Predictions of a model fitted to DFT for materials that may not exist (not calculations)

When amorphous Zn75Si21Co4 oxide is calculated with ML-r2SCAN+rVV10 (remark: a learned potential made the glass), the density is 4.7 g/cm³.
We ran ML-r2SCAN+rVV10 on amorphous Si74Zr26 oxide (remark: a learned potential made the glass) and found that its density is 2.9 g/cm³.
When amorphous Sn–Ge–S (30 at.% Sn, 25 at.% Ge and 45 at.% S) is calculated with ML-r2SCAN+rVV10 (remark: a learned potential made the glass), the density is 4.4 g/cm³.
We ran ML-r2SCAN meta-GGA on amorphous Ti57Si43 (remark: a learned potential made the glass) and found that its density is 4.3 g/cm³.
When amorphous W–Mo (69 at.% W and 31 at.% Mo) is calculated with ML-r2SCAN meta-GGA (remark: a learned potential made the glass), the density is 15.9 g/cm³.
We ran ML-r2SCAN+rVV10 on amorphous Ta-Sr-O-N (cation ratio Ta:Sr = 92:8, N/(N+O) = 0.25) (remark: a learned potential made the glass) and found that its density is 8.0 g/cm³.
When amorphous Ta0.49Zr0.4Si0.06Nb0.05Ox is calculated with ML-r2SCAN+rVV10 (remark: a learned potential made the glass), the density is 6.4 g/cm³.
We ran ML-r2SCAN+rVV10 on amorphous Ge–As–Sb–Te (41 at.% Ge, 14 at.% As, 9 at.% Sb and 36 at.% Te) (remark: a learned potential made the glass) and found that its density is 5.5 g/cm³.
We ran ML-r2SCAN+rVV10 on amorphous Hf91Al5Ta4 oxide (remark: a learned potential made the glass) and found that its density is 9.3 g/cm³.
We ran ML-r2SCAN+rVV10 on amorphous Al46La28Zr26 oxide (remark: a learned potential made the glass) and found that its density is 4.8 g/cm³.
We ran ML-r2SCAN meta-GGA on amorphous Co–Ta (79 at.% Co and 21 at.% Ta) (remark: a learned potential made the glass) and found that its density is 11.5 g/cm³.
We ran ML-r2SCAN+rVV10 on amorphous Te–Se (82 at.% Te and 18 at.% Se) (remark: a learned potential made the glass) and found that its density is 5.6 g/cm³.